formula  symmetry  system  method  remark  result
In4N3As  P-43m  As and N on each other's sites, charge: 0  ML-r²SCAN+rVV10  -  energy to exchange two nearby atoms 2.2 eV
Sr3In3Sn8  Immm  -  ML-r2SCAN  -  bulk modulus 41 GPa
amorphous La56Sc26Ge18 oxide  -  -  ML-r2SCAN  a learned potential made the glass  formation energy -3.3 eV/atom
thallium tantalum tungsten selenide TlTaW$_2$Se$_6$  P$\bar{6}$2m  -  ML-r²SCAN+rVV10  -  bulk modulus 45 GPa
BaCa2(CO3)2F2  Cmcm  -  ML-HSE06  -  electronic permittivity 2.5
bismuth platinum selenide Bi$_4$PtSe$_7$  P$\bar{3}$m1  neutral missing selenium atom, under selenium-rich conditions  ML-r²SCAN+D4  -  formation energy 1.5 eV
amorphous La41Si32Y18Sr9 oxide  -  -  ML-r2SCAN  a learned potential made the glass  formation energy -3.5 eV/atom
gallium titanium niobium oxide GaTi$_2$Nb$_3$O$_{13}$  P2/m  -  ML-r2SCAN  -  electron effective mass 1.5 electron masses
Th$_6$Tl$_3$Cu$_8$Pt$_6$O$_{32}$  P4/nmm  (110) face  ML-r2SCAN  -  work function 5.0 eV
Ca$_8$PtSn$_2$ intermetallic  P4$_3$22  -  ML-r2SCAN  -  formation energy -0.6 eV per atom
cobalt iridium boride CoIr$_2$B  Pnma  (201) face  ML-r2SCAN  -  surface energy 2.3 J/m²
Nb6RhAu  Pm-3  Au and Nb on each other's sites, charge: 0  ML-r2SCAN  -  energy to exchange two nearby atoms 0.5 eV